Estimates for ideal, clean interfaces

- V(110) on ZrO2(111) (baddeleyite structure): ML-estimated r2SCAN+rVV10 (remark: this method failed a lab check: a work of adhesion's change between two substrates) work of separation W$_{sep}$ 2.5 J/m²
- Nb(110) (Im$\bar{3}$m)/ZrSi$_2$(021) (Cmcm) interface: ML-estimated r2SCAN+rVV10 work of separation W$_{sep}$ 3.65 J/m²
- LuRh$_2$(111) (Fd$\bar{3}$m)/K$_3$Bi(0001) (P6$_3$/mmc) interface: ML-estimated r2SCAN+rVV10 (remark: this method failed a lab check: work of separation) work of separation W$_{sep}$ 1.14 J/m²
- K$_2$S(111) (Fm$\bar{3}$m)/CaMg$_2$As$_2$(10$\bar{1}$1) (P$\bar{3}$m1) interface: ML-estimated r2SCAN+rVV10 work of separation W$_{sep}$ 0.39 J/m²
- Y$_2$C(0001) (R$\bar{3}$m)/W$_2$C(010) (Pbcn) interface: ML-estimated r2SCAN+rVV10 work of separation W$_{sep}$ 3.36 J/m²
- CaGe$_2$O$_5$(10$\bar{1}$) (P$\bar{1}$)/GaN(11$\bar{2}$0) (P6$_3$mc) interface: ML-estimated r2SCAN+rVV10 work of separation W$_{sep}$ 1.35 J/m²
- Cmcm ZrSi(111) on P6/mmm LaZn5(10-10): ML-estimated r2SCAN+rVV10 work of separation W$_{sep}$ 2.38 J/m²
- SrRuO$_3$(010) (Pnma)/CuAu(001) (P4/mmm) interface: ML-estimated r2SCAN+rVV10 work of separation W$_{sep}$ 3.01 J/m²
- BaTe$_2$(100) (I4/mcm)/SrMg$_2$Bi$_2$(10$\bar{1}$1) (P$\bar{3}$m1) interface: ML-estimated r2SCAN+rVV10 work of separation W$_{sep}$ 0.53 J/m²
- P4/mmm BaNb7O9(001) on F-43m CdTe(100): ML-estimated r2SCAN+rVV10 (remark: this method failed a lab check: work of separation) work of separation W$_{sep}$ 0.79 J/m²
- MgAl$_2$C$_2$(0001) (P$\bar{3}$m1)/CaF$_2$(111) (Fm$\bar{3}$m) interface: ML-estimated r2SCAN+rVV10 work of separation W$_{sep}$ 0.51 J/m²
- Cd(0001) (P6$_3$/mmc)/GaAs(111)B (F$\bar{4}$3m) interface: ML-estimated r2SCAN+rVV10 (remark: this method failed a lab check: work of separation) work of separation W$_{sep}$ 1.14 J/m²
- TiAl$_3$(101) (I4/mmm)/PtSi(101) (Pnma) interface: ML-estimated r2SCAN+rVV10 work of separation W$_{sep}$ 3.3 J/m²
- PdCu$_3$(110) (Pm$\bar{3}$m)/BP(110) (F$\bar{4}$3m) interface: ML-estimated r2SCAN+rVV10 (remark: this method failed a lab check: work of separation) work of separation W$_{sep}$ 2.5 J/m²
- R-3c Cr2O3(01-12) on P-31m CaSb2O6(10-12): ML-estimated r2SCAN+rVV10 work of separation W$_{sep}$ 1.72 J/m²
- Fe$_2$B(001) (I4/mcm)/LaPb$_3$(100) (Pm$\bar{3}$m) interface: ML-estimated r2SCAN+rVV10 work of separation W$_{sep}$ 2.48 J/m²